A fitted model's guesses for materials that may not exist (not simulated directly):

ML-DFT-r2SCAN run on Zr6PdRu (I4/mmm) finished: plasma energy = 3.73 eV
ML-DFT-r2SCAN run on ScAgAu (Pm) finished: plasma energy = 4.04 eV
ML-DFT-r2SCAN run on GdRu2 (Cmcm) finished: plasma energy = 3.80 eV
ML-DFT-r2SCAN run on La10Ga2Sn2Ir3Ru3 (P4) finished: plasma energy = 1.91 eV
ML-DFT-r2SCAN run on Ti2NbMo (Fm-3m) finished: plasma energy = 6.73 eV
ML-DFT-r2SCAN run on LaHfIn5FeNi (P63/mmc) finished: plasma energy = 2.46 eV
ML-DFT-r2SCAN run on ScAg8Zn4 (I4/mmm) finished: plasma energy = 5.42 eV
ML-r2SCAN+rVV10, from the Fermi surface run on CdMn (P4/mmm) finished: average Drude plasma frequency = 4.89 eV
ML-DFT-r2SCAN run on Ba5La2YBi6O22 (C2/m) finished: plasma energy = 2.11 eV
ML-DFT-r2SCAN run on Ti4InPt24Rh7 (Pmmn) finished: plasma energy = 3.08 eV
ML-DFT-r2SCAN run on Sr3LaCu4 (Pm) finished: plasma energy = 2.76 eV
ML-DFT-r2SCAN run on Nb12In3Sb (Pmmm) finished: plasma energy = 2.97 eV
ML-r2SCAN+rVV10 run on Sc4Bi4Sb (P63/m) finished: plasma energy = 2.76 eV
ML-DFT-r2SCAN run on Ba5Au6 (Cmmm) finished: plasma energy = 3.07 eV
ML-DFT-r2SCAN run on Nb3ReSi2Mo4W3 (P2/m) finished: plasma energy = 4.18 eV
ML-r2SCAN+rVV10 run on Ca3P (P21/m) finished: plasma energy = 1.50 eV